Learned estimates of DFT results for materials that may not exist:

Within ML-r²SCAN+rVV10, CaInPTe in P6_3mc is found to have a density-of-states mass m_d* for holes of 1.0 m_0.

Within ML-DFT-r2SCAN, LaScHf2N4 in Imma is found to have an interband part of Im ε(ω) at a photon energy of 0.75 eV of 11.